CuPd (110) on top of SrO (001) by ML-r2SCAN+rVV10 with HSE06 band edges → n-type SBH 2.64 eV
Cr (110) on top of ZnO (112̄0) by ML-r2SCAN+rVV10 with HSE06 band edges → n-type SBH -0.31 eV
AgMg(110) on Li2SiO3(100) (lithium metasilicate structure) by ML-r2SCAN+rVV10 with HSE06 band edges → n-type SBH 2.42 eV
Nb (110) on top of layered boron nitride-type BN (0001) by ML-r2SCAN+rVV10 with HSE06 band edges → n-type SBH 2.60 eV
Mg (0001) on top of CaF₂ (110) by ML-r2SCAN+rVV10 with HSE06 band edges → n-type SBH 2.69 eV
Pb (111) on top of Si-terminated La₂SiO₅ (010) by ML-r2SCAN+rVV10 with HSE06 band edges → n-type SBH 2.20 eV
Ni(111) on MgSiN2(010) (β-NaFeO2 structure) by ML-r2SCAN+rVV10 with HSE06 band edges → n-type SBH 3.03 eV
Pd (111) on top of KBr (110) by ML-r2SCAN+rVV10 with HSE06 band edges → n-type SBH 2.54 eV
Ni (001) on top of CdF₂ (110) by ML-r2SCAN+rVV10 with HSE06 band edges → n-type SBH 0.55 eV
Rh(111) on MgF2(100) (rutile structure) by ML-r2SCAN+rVV10 with HSE06 band edges → n-type SBH 3.15 eV
CuAu (101) on top of MgCO₃ (101̄4) by ML-r2SCAN+rVV10 with HSE06 band edges → n-type SBH 3.09 eV
V (110) on top of NaTaO₃ (001) by ML-r2SCAN+rVV10 with HSE06 band edges → n-type SBH 0.03 eV
Co(0001) on HfO2(110) (polar orthorhombic hafnia structure) by ML-r2SCAN+rVV10 with HSE06 band edges → n-type SBH 2.76 eV
Rh (111) on top of CaTiO₃ (100) by ML-r2SCAN+rVV10 with HSE06 band edges → n-type SBH 0.44 eV
Al₃Sc (111) on top of Si₂N₂O (110) by ML-r2SCAN+rVV10 with HSE06 band edges → n-type SBH 3.71 eV
Ta(110) on SnO2(100) (rutile structure) by ML-r2SCAN+rVV10 with HSE06 band edges → n-type SBH -0.48 eV